1. ZrPd5Zn (P4/mmm): ML-r²SCAN lowest free-carrier plasma energy 3.79 eV
2. BaLuNaSe3 (Cmcm): ML-r²SCAN with spin–orbit coupling k-linear spin-splitting coefficient of the valence band 0.0000 eV Å
3. CsBe2SbF8 (P-3): ML-r²SCAN shifted to the HSE06 gap refractive index at 589 nm (E ⊥ c) 1.53
4. Se7H5Cl2O2Tc (P2_1/m): ML-r²SCAN with spin–orbit coupling spin-splitting energy ΔE (CB) 0.0 meV
5. Ti3Hg4C2 (P-3m1): ML-r²SCAN elastic tensor component C12 77 GPa
6. Al8Fe8Cu2Si9Ge2 (R3m): ML-r²SCAN density of states at the Fermi energy including spin-orbit interaction 0.249 per eV per atom
7. SrRu (Cmcm): ML-r²SCAN abs. cross section per particle volume (small sphere in water, 400–700 nm) 14.5 μm²/μm³
8. HoScB4 (P-3m1): ML-r²SCAN imaginary dielectric function ε2(633 nm) 8.6
9. BaPt2Ga (Pnma): ML-r²SCAN 633 nm reflectance 51.7 %
10. Sr5S4Se (I4/mmm): ML-r²SCAN+rVV10 shifted to the HSE06 gap ideal solar conversion efficiency of a 0.5 micron thick PV cell without phonon-assisted absorption 0.4 %
11. K2GeI2Cl4 (I4/mmm): ML-r²SCAN with spin–orbit coupling r2SCAN gap with SOC 0.75 eV
12. Ni2CoMoO6 (R3): ML-r²SCAN+U elastic tensor component C13 117 GPa
13. YTiCuSi6H12O8 (C2): ML-r²SCAN+rVV10 hole effective mass along c 6.2 m0
14. Ta7Cr7MoW (Pnnm): ML-r²SCAN Debye temperature θD 358 K
15. BiNi2BN2O10 (P2_1/m): ML-r²SCAN+U universal anisotropy index A^U 0.97
16. Zn2GdTaO6 (Pc): ML-r²SCAN minimum lattice thermal conductivity 1.25 W/m-K
17. Na3HgBr5 (I4/mcm): ML-r²SCAN+rVV10 shifted to the HSE06 gap birefringence at 589 nm 0.046
18. In2MnFe2Te6 (C2/m): ML-r²SCAN+rVV10 density of electronic states at εF 0.356 per eV per atom
19. Ho2CuRe4AgAu4 (Cm): ML-r²SCAN density of states at the Fermi energy including spin-orbit interaction 0.457 per eV per atom
20. Al2V4O13 (P2_1/c): ML-r²SCAN+U shifted to the HSE06 gap n(589 nm) 2.09
21. La5PdCu2 (I4/mcm): ML-r²SCAN E_coh 4.21 eV atom⁻¹
22. Sr2MgSb2 (P3m1): ML-r²SCAN+rVV10 zero-point energy (ZPE) 22.6 meV per atom
23. LaLuRuO6 (P312): ML-r²SCAN Debye temperature θD 358 K
24. Gd3Si2S8F (C2/c): ML-r²SCAN shifted to the HSE06 gap Δn (long-wavelength limit) 0.039
25. Ti5Ge2C3 (R-3m): ML-r²SCAN Young's modulus 318 GPa
26. ReRhSOF5 (P3m1): ML-r²SCAN+rVV10 and r²SCAN maximum thickness-shear electromechanical coupling coefficient k² 2.9 %
27. Pb3H12Li2N6O7S (C2/c): ML-r²SCAN+rVV10 shifted to the HSE06 gap direct absorption onset at α = 1 μm⁻¹ 4.50 eV
28. Ca2CuIrO6 (P-1), at 300 K: ML-r²SCAN Cv-weighted anharmonic phonon linewidth as % of frequency 3.10
29. Ni5Pd10B2 (I4/m): ML-r²SCAN absorptive part of the interband relative permittivity at 1.25 eV 37.6
30. Cu6Mo (C2/m): ML-r²SCAN absorptive part of the interband relative permittivity at 1 eV 45.8
31. Sr2SnTe2S2 (P21/m): ML-r²SCAN+rVV10 and r²SCAN polaron effective mass mp* (holes) 0.64 m0
32. Ba6Ca4Ge5Te20 (P312): ML-r²SCAN+rVV10 shifted to the HSE06 gap direct absorption onset at α = 10 μm⁻¹ 2.12 eV